Estimates, from a fitted model

Columns: ML-estimated C_33 [GPa]; ML-estimated mean atomic volume [Å³ per atom]
gallium antimonide (Ga3Sb) (I4/mmm) | 79 21.8
intermetallic Al8LaV4 | 210 16.43
Rb3Mg2TlFeH12 | 50 14.26
intermetallic DyTi3Nb15 | 210 18.50
intermetallic La2Mo | 90 28.8
Fe2Be6Ge3Ti4O22 | 280 9.94
F | 11 15.15
NdTi6Br6 | 72 23.3
R-3 Cu2SiO4 | 180 10.75
rubidium sodium chromium oxide (Rb3NaCr2O8) | 58 17.32
Ce2NiRuO6 | 250 12.02
DyAl3O6 | 360 10.43
niobium silicide (Nb0.83Si1.17) | 390 15.01
Ni0.99Cu0.01O2H2 | 63 7.73
beryllium magnesium bromide (Be0.94Mg0.06Br2) (P3_121) | 34 26.8
B2Rh | 595 8.92
Zr5SiB2 | 210 17.10
Eu4SSb2 | 80 32.3
indium oxide (InO) | 180 17.51
C9Ce2Ge2Ni | 150 14.29
Na6CdSb2Te6As3 | 48 29.8
P-31c FePTeO6 | 130 12.56
aluminum scandium nitride (Al0.79Sc0.21N) | 280 10.96
cesium lithium chromium oxide (Cs3LiCr2O8) (P-3m1) | 46 19.05
strontium scandium indium fluoride (Sr6Sc5InF30) | 130 13.16
Mo5La3 | 160 22.0
BaBrCl | 50 31.3
KHCl2 | 27 23.6
KTmTl6As2S8 | 48 26.8
SmNi2B2C | 260 11.14